CaMn$_{2}$Zn$_{2}$FeO$_{8}$ [Imma] (at 300 K) was studied in ML-r2SCAN+U, where its isotope-pure lattice thermal conductivity (LTC) equals 7.7 W/(m·K).